# ML estimates (not simulated directly)

Q: What does an ML model of the study of adsorption in HSE06 (starting from r2SCAN+rVV10's structures) give for the (012) surface of Nd2Se3 (neodymium(III) selenide) [Fddd]?
A: The adsorption energy of CO by HSE06 is -0.42 eV.

Q: What does an ML model of the study of adsorption in HSE06+D4 (starting from r2SCAN's structures) give for the (110) surface of Al2NiS4 [Imma]?
A: The adsorption energy of CO by HSE06+D4 is -0.83 eV.

Q: What does an ML model of the study of adsorption in HSE06 (starting from r2SCAN's structures) give for the (10-14) surface of Au3Sc2P4 [R-3m]?
A: The adsorption energy of O by HSE06 is -0.28 eV.

Q: What does an ML model of the study of adsorption in HSE06 (starting from r2SCAN's structures) give for the (041) surface of ScYLa4 [Cmmm]?
A: The adsorption energy of CO by HSE06 is -2.99 eV.

Task: estimate the ML-DFT (r2SCAN) result for the (111) surface of FeN (iron mononitride) [F-43m].
Answer: adsorption energy of HCOO by r2SCAN -1.88 eV

Task: estimate the ML-RPBE result for the (10-10) surface of Ti5As4 [P63/mcm].
Answer: adsorption energy of CO by RPBE -1.66 eV

Task: estimate the ML-DFT (r2SCAN) result for the (001) surface of Pd3Sn [Pmmn].
Answer: adsorption energy of F by r2SCAN 0.20 eV

Task: estimate the ML-DFT (r2SCAN) result for the (001) surface of Na11Se8N8 [P-4].
Answer: adsorption energy of H2O by r2SCAN -0.70 eV

Task: estimate the ML-DFT (r2SCAN) result for the (01-11) surface of Mn4Ge2CN [P-3m1].
Answer: adsorption energy of O by r2SCAN -0.45 eV

Task: estimate the ML-RPBE result for the (111) surface of PtRh5S8 [F-43m].
Answer: adsorption energy of H by RPBE -0.16 eV

Task: estimate the ML-RPBE result for the (021) surface of PbVRh2 [Cmcm].
Answer: adsorption energy of H by RPBE -0.47 eV

Q: What does an ML model of the study of adsorption in HSE06 (starting from r2SCAN+rVV10's structures) give for the (101) surface of HfO2 (hafnia) [I41/amd]?
A: The adsorption energy of S by HSE06 is 1.42 eV.

Task: estimate the ML model of the study of adsorption in HSE06+D4 (starting from r2SCAN's structures) result for the (112) surface of Zr2Ge3 [I-4m2].
Answer: adsorption energy of CO by HSE06+D4 -1.52 eV

Q: What does ML-DFT (r2SCAN) give for the (110) surface of HfAl2Sn [Fm-3m]?
A: The adsorption energy of Cl by r2SCAN is -1.83 eV.

Q: What does an ML model of the study of adsorption in HSE06+D4 (starting from r2SCAN+rVV10's structures) give for the (11-20) surface of HfHSeI [R3m]?
A: The adsorption energy of CO by HSE06+D4 is -1.05 eV.

Task: estimate the ML model of the study of adsorption in HSE06 (starting from r2SCAN+rVV10's structures) result for the (01-12) surface of BiRbSe2 [R-3m].
Answer: adsorption energy of CO by HSE06 -0.19 eV

Task: estimate the ML-DFT (r2SCAN) result for the (20-1) surface of Mo6Np5 [C2/m].
Answer: adsorption energy of H by r2SCAN -0.85 eV

Q: What does ML-BEEF-vdW, on RPBE's structures give for the (100) surface of Sm3AlO6 [Cmc21]?
A: The adsorption energy of O by BEEF-vdW is 1.50 eV.

Q: What does an ML model of the study of adsorption in HSE06+D4 (starting from r2SCAN's structures) give for the (210) surface of Ni9CaSi2 [I41/amd]?
A: The adsorption energy of HCOO by HSE06+D4 is -2.87 eV.

Q: What does an ML model of the study of adsorption in HSE06 (starting from r2SCAN's structures) give for the (111) surface of TeGe2 [P4/mbm]?
A: The adsorption energy of OH by HSE06 is 0.04 eV.

Q: What does ML-RPBE give for the (11-20) surface of SnV4C2Se [P-6m2]?
A: The adsorption energy of N by RPBE is -0.90 eV.

Task: estimate the ML model of the study of adsorption in HSE06+D4 (starting from r2SCAN+rVV10's structures) result for the (001) surface of GaNi2Gd [Pmma].
Answer: adsorption energy of S by HSE06+D4 -2.35 eV

Q: What does an ML model of the study of adsorption in HSE06+D4 (starting from r2SCAN's structures) give for the (100) surface of TaEr3N4 [Pm-3m]?
A: The adsorption energy of S by HSE06+D4 is -2.39 eV.

Q: What does ML-RPBE give for the (001) surface of RuCo8S8 [P1]?
A: The adsorption energy of H by RPBE is -0.12 eV.